Estimates, from a fitted model

Columns: ML-estimated band gap [electron-volts]; ML-estimated Young's modulus E [gigapascals]; ML-estimated atomic volume [Å³]
S3Mo2Se3Pd, 1.10 58 19.49
P4332 Li2ZnGe3O8, 4.82 171 10.11
Sn0.75Cd0.25Se, 0.84 51 26.4
CoIn2Se4, 1.32 45.2 25.9
K2Hg3(HfS4)2, 2.44 37.1 25.7
Ge2O3, 3.73 70 13.93
Al3BWO9 (P3, No. 143), 4.67 167 12.13
K1.5Cs1.5B6ClO10, 6.70 72 14.16
CaMo0.94W0.06O4, 4.40 95 13.02
Zn0.41Hg0.59Te, 0.51 46.5 31.1
Cs2Sr3B16O28, 5.13 68 12.13
Ba2AlSiSbO8, 4.86 127 14.32
Tl6TeI4, 1.77 21.1 37.9
PrKCs2Br6, 5.10 17.6 40.8
K2Bi4Se3S4, 0.87 45.0 28.5
MoCa3O6 (P21/c, No. 14), 2.87 162 12.80